Rough figures, taken from calculations and perturbed at random

Calculations on Ti in place of one Hf atom next to an Y_Zr substitution in HfZrO4 (Pc) (an ordered alloy) with approximate HSE06 yield a binding energy in the neutral charge state of 0.51 eV.